{"compound": "K₂TlVSe₄", "space_group": "I-42m, No. 121", "method": "ML-r2SCAN+rVV10", "formation energy [eV per atom]": -1.02}
{"compound": "RbHg₂AlS₄", "space_group": "I222, No. 23", "method": "ML-r2SCAN+rVV10", "mean electron effective mass [electron masses]": 0.37}
{"compound": "Ba2Ca2OSe2F2", "space_group": "I4/mmm", "system": "Ba migration by the interstitial mechanism, charge: 2, path: the easiest", "method": "ML-HSE06 on a learned potential's paths", "migration barrier [eV]": 0.54}
{"compound": "junction between LaYO₃ and La₀.₅Bi₀.₅LuO₃ on PbSnO₃(001)", "method": "an ML model of a dielectric-dependent hybrid + spin-orbit coupling", "remark": "this method failed a lab check", "hole barrier from the first layer into the second [eV]": -0.84}